crystal; symmetry; functional; energy separation of the spin-split valence bands [meV]
RbK₂CdH₅; I4/mcm; ML-r²SCAN+SOC; 0.00
Li₂CeAs₂; P3̄m1; ML-r²SCAN+SOC; 0.00
BH₃O₃; P2₁/c; ML-r²SCAN+SOC; 0.00
SrZn₂AsP; Cmcm; ML-r²SCAN+SOC; 0.00
Rb2ScF5; C2/m; ML-r²SCAN+SOC; 0.00
Ba₆Sn₂NF; P2₁/c; ML-r²SCAN+SOC; 0.00
PtBrCl3; P1; ML-r²SCAN+SOC; 47.89
Ba₇H₁₂Br₂; P6̄; ML-r²SCAN+SOC; 0.29